Surrogate-model predictions

trigonal Er2O2Se(0001) on top of cubic BP(111)B / ML-estimated r2SCAN+rVV10 / work of separation per unit area 1.1 J m-2
Rh(111) on TiSi2(010) (C54 structure) / ML-estimated r2SCAN+rVV10 (remark: this method has passed no lab check, and failed one on pairs that react) / interface separation energy 4.7 J m-2
L12 Ni3Si(111) on top of monoclinic MoO2(10-1) / ML-estimated r2SCAN+rVV10 / work of separation per unit area 1.6 J m-2
fcc Rh(110) on top of trigonal TiS2(0001) / ML-estimated r2SCAN+rVV10 (remark: this method failed a lab check: work of separation) / work of separation per unit area 2.1 J m-2
CsCl-type NdCd(111) on top of trigonal AlPO4(0001) / ML-estimated r2SCAN+rVV10 (remark: this method failed a lab check: work of separation) / work of separation per unit area 2.2 J m-2
kagome CoSn(10-10) on top of hexagonal LaZn5(10-10) / ML-estimated r2SCAN+rVV10 / work of separation per unit area 3.4 J m-2
antiperovskite Ti3AlN(110) on top of bcc Cr(100) / ML-estimated r2SCAN+rVV10 / work of separation per unit area 3.8 J m-2
bcc Na(110) on top of L21 Co2FeAl(100) / ML-estimated r2SCAN+rVV10 / work of separation per unit area 1.4 J m-2